Estimated by a model fitted to DFT

{"formula": "wurtzite GaN", "sg": "P63mc", "case": "extra K atom between lattice sites in the first coordination shell of one C atom in place of a host Ga atom", "xc": "estimated HSE06", "remark": "shallow levels aren't counted", "+2/0 level, VBM-referenced [eV]": 2.81}
{"formula": "HfSiO4", "case": "C(i) in charge state +2, zircon-type", "xc": "ML-predicted r2SCAN", "energy barrier for diffusion (excluding formation) [eV]": 1.6}
{"formula": "monoclinic HfO2", "case": "Co_i^+3", "xc": "ML-r2SCAN", "energy barrier for diffusion (excluding formation) [eV]": 3.49}
{"formula": "SiGe, ordered as zinc blende (the real alloy is random)", "case": "single Pt atom replacing Si next to a single Cu interstitial", "xc": "estimated HSE06", "remark": "shallow levels aren't counted", "+1/0 thermodynamic level (from VBM) [eV]": 0.26}
{"formula": "ZnTe", "sg": "F-43m", "case": "one In atom in place of a host Zn atom adjacent to a single Ti atom replacing Zn", "xc": "estimated HSE06", "remark": "shallow levels aren't counted", "position of the +1/0 level above the VBM [eV]": 1.91}
{"formula": "3C-SiC", "case": "complex of a B_C substitution and antimony on the carbon site", "xc": "surrogate HSE06", "binding energy (positive if they attract) (between neutral defects) [eV]": 2.21}
{"formula": "wurtzite AlN", "sg": "P63mc", "case": "In on the Al sublattice adjacent to one Zn atom in place of a host Al atom", "xc": "ML-predicted HSE06", "remark": "shallow levels aren't counted", "ε(+1/0) above the valence band maximum [eV]": 0.11}
{"formula": "tetragonal SrTiO3", "case": "vacancy-assisted N on O sites (with V_O), q = +3", "xc": "ML-r2SCAN", "kinetic barrier to long-range diffusion [eV]": 1.1}
{"formula": "MoS2", "case": "mobile interstitial P in charge state -1, bulk 2H", "xc": "surrogate r2SCAN", "energy barrier for diffusion (excluding formation) [eV]": 1.05}
{"formula": "diamond cubic Si", "sg": "Fd-3m", "case": "Li_i defect immediately neighbouring substitutional Pd on the Si site", "xc": "ML-estimated HSE06", "stabilization energy of the pair in Pd_Si(-1) + Li_i(+1) → Pd_Si–Li_i(0) [eV]": 0.68}
{"formula": "hexagonal La2O3", "sg": "P-3m1", "case": "Br on O's site next to interstitial H", "xc": "ML-HSE06", "remark": "shallow levels aren't counted", "0/-2 level, VBM-referenced [eV]": 4.79}
{"formula": "diamond-cubic Ge", "sg": "Fd-3m", "case": "Zn at a site normally held by Ge paired with the O_i defect at nearest-neighbour distance", "xc": "surrogate HSE06", "fixed-charge binding energy (q = -1) [eV]": 0.13}